Predictions of a model fitted to DFT:

Formula & Space group & Functional & Remark & Result \\
\hline
largely disordered AlZn/amorphous Al$_2$O$_3$ & - & ML-r²SCAN & a learned potential made the glass & unrelaxed work of adhesion 1.70 J/m^2 \\
SrSnO3/AgTaO3 on KTaO3(001) & - & an ML model of a dielectric-dependent hybrid + SOC & this method failed a lab check & hole barrier from SrSnO$_3$ into AgTaO$_3$ -1.18 eV \\
bismuth copper selenium oxide & P4/nmm, No. 129 & ML-r²SCAN & without LO-TO splitting & highest phonon wavenumber at q = 0 (without LO–TO splitting) 415 cm⁻¹ \\
AgHg$_5$Ir$_6$ & P2/m, No. 10 & ML-r²SCAN & - & formation energy per atom 0.24 eV/atom \\